# ML estimates for possibly hypothetical materials (not calculations)

ML-DFT-r2SCAN run on Ti5AgSn3 (P63/mcm, #193), (10-10) face finished: surface energy = 1.38 J/m²